Calculated results with some random noise added

- monoclinic ZrO₂, Fᵢ-Fᵢ pair: approximate HSE06 (remark: F_i can rearrange into a lower defect) binding energy (positive if they attract) (Fermi level at mid-gap) -0.42 eV
- wurtzite GaN, Sc_Ga-V_N pair: approximate HSE06 binding energy (positive if they attract) (Sc_Ga(0) + v_N(-1) → Sc_Ga–v_N(-1)) 1.15 eV
- 3C-SiC, P_Si-V_C pair: approximate HSE06 transition level above valence band (+2/+1) 1.14 eV
- wurtzite AlN in P63mc, C on N's site next to Ca on Al's site: approximate HSE06 binding energy (positive if they attract) (C_N(-1) + Ca_Al(-1) → C_N–Ca_Al(-2)) -0.27 eV